Estimates, from a fitted model

For each compound: ML-estimated band gap [eV]; ML-estimated thermal conductivity [W/(m K)]; ML-estimated bulk modulus [GPa]
AgBiSe0.72Te0.6S0.6O0.08 is 0.46 0.27 49
Ag2Ga4Se2O7NH10 is 3.0 1.2 37
Na$_{4}$SnSe$_{3.6}$S$_{0.4}$ is 2.2 0.80 22
LaFeO$_{4}$ is 0.9 3.1 120
CuAl$_{0.14}$Ga$_{0.86}$Te$_{2}$ is 1.4 4.3 52
TaNa$_{3}$O$_{4}$ is 4.7 2.6 76
GaP$_{0.42}$Sb$_{0.58}$ is 1.3 9 73
Cd$_{0.59}$Hg$_{0.41}$Se is 0.77 1.2 52
Hf$_{0.8}$Ti$_{0.2}$O$_{2}$ is 3.8 3.1 180
Co0.87V0.13N0.86O0.13 is 0.72 9 190
monoclinic BaB$_{12}$(H$_{5}$O$_{12}$)$_{2}$ (P2$_{1}$/c) is 6.4 2.6 34
BaC$_{2}$(SAs)$_{2}$ is 2.9 1.8 19
Ge$_{0.96}$Sn$_{0.04}$As is 0.8 7.2 41
KCuS$_{2}$ is 1.5 1.4 25
Cs2DyCu3Te3.8O0.2 is 1.4 0.71 29
RhSeBr is 1.1 4.7 33